A fitted model's guesses for possibly hypothetical materials:

With ML-r2SCAN meta-GGA, we obtain for monoclinic Zn₂CuZr₂ (space group C2/m) a transport spin polarization P_t of 7 %. Calculations on Ta9Mn4Mo3 (space group P63/mcm) with ML-r2SCAN meta-GGA yield a transport spin polarization P_t of -3 %. Calculations on tetragonal Pt₂Pd₉Mn (space group P4/mmm) with ML-r2SCAN meta-GGA yield a transport spin polarization P_t of 22 %. With ML-r²SCAN+U, we obtain for rhombohedral NiCaO₃ (space group R3̄c) a transport spin polarization P_t of 100 %.